{"formula": "Ag₂HgCS₄", "sg": "No. 121", "xc": "ML-DFT-r2SCAN", "estimated aV (lowest direct gap) [eV]": -2.14}
{"formula": "MgV(BO₃)₂", "sg": "No. 2", "xc": "ML-r2SCAN+U", "estimated aV (lowest direct gap) [eV]": 0.48}
{"formula": "RbGeH₃ (rubidium germyl)", "sg": "No. 11", "xc": "ML-DFT-r2SCAN", "estimated aV (lowest direct gap) [eV]": 1.19}
{"formula": "Ba₂YAgTe₄", "sg": "No. 10", "xc": "ML-r2SCAN+rVV10", "estimated aV (lowest direct gap) [eV]": 2.33}
{"formula": "HfCu₃Fe₄O₁₂", "sg": "No. 121", "xc": "ML-r2SCAN+U", "estimated aV (lowest direct gap) [eV]": 1.05}
{"formula": "Be7C2N2", "sg": "Pmma", "xc": "ML-DFT-r2SCAN", "estimated aV (lowest direct gap) [eV]": 0.56}
{"formula": "LiAgAl₂S₄", "sg": "No. 7", "xc": "ML-r2SCAN+rVV10", "estimated aV (lowest direct gap) [eV]": -3.83}
{"formula": "Sn₂AlSbTe₅", "sg": "No. 36", "xc": "ML-r2SCAN+rVV10", "estimated aV (lowest direct gap) [eV]": 1.83}
{"formula": "CuMoPO₆", "sg": "No. 102", "xc": "ML-r2SCAN+U", "estimated aV (lowest direct gap) [eV]": 0.48}
{"formula": "Sr5(BO3)3Cl", "sg": "C2221", "xc": "ML-DFT-r2SCAN", "estimated aV (lowest direct gap) [eV]": -4.63}
{"formula": "CeSiGaO₅", "sg": "No. 144", "xc": "ML-r2SCAN+U", "estimated aV (lowest direct gap) [eV]": 0.83}
{"formula": "pyrochlore cadmium pyroantimonate", "xc": "ML-DFT-r2SCAN", "estimated aV (lowest direct gap) [eV]": -8.30}
{"formula": "Na5LaMo4O16", "sg": "I41/a", "xc": "ML-DFT-r2SCAN", "estimated aV (lowest direct gap) [eV]": -0.03}
{"formula": "C₂₂H₁₇Bi", "sg": "No. 5", "xc": "ML-r2SCAN+rVV10", "estimated aV (lowest direct gap) [eV]": 1.66}
{"formula": "La₃Ga₃AuN₅O₂₃", "sg": "No. 5", "xc": "ML-DFT-r2SCAN", "estimated aV (lowest direct gap) [eV]": -1.08}
{"formula": "KBaAlMoO₆", "sg": "No. 8", "xc": "ML-DFT-r2SCAN", "estimated aV (lowest direct gap) [eV]": 0.03}
{"formula": "TiCeO4", "sg": "P-1", "xc": "ML-r2SCAN+U", "estimated aV (lowest direct gap) [eV]": -2.29}
{"formula": "K3Si9Sb2AsO27", "sg": "P-1", "xc": "ML-DFT-r2SCAN", "estimated aV (lowest direct gap) [eV]": -3.93}
{"formula": "kilchoanite (tricalcium disilicate)", "xc": "ML-DFT-r2SCAN", "estimated aV (lowest direct gap) [eV]": -4.56}
{"formula": "NbH₁₀C₄OSe₂Cl₃", "sg": "No. 1", "xc": "ML-r2SCAN+rVV10", "estimated aV (lowest direct gap) [eV]": 0.56}
{"formula": "Mg₂Al₂Se₃S₂", "sg": "No. 164", "xc": "ML-r2SCAN+rVV10", "estimated aV (lowest direct gap) [eV]": -0.53}
{"formula": "Pb₅Se₂Cl₆", "sg": "No. 12", "xc": "ML-r2SCAN+rVV10", "estimated aV (lowest direct gap) [eV]": 0.66}
{"formula": "stillwellite-type strontium boroarsenate", "xc": "ML-DFT-r2SCAN", "estimated aV (lowest direct gap) [eV]": -2.88}
{"formula": "Ca₂CoWO₂(PO₄)₂", "sg": "No. 197", "xc": "ML-r2SCAN+U", "estimated aV (lowest direct gap) [eV]": 0.37}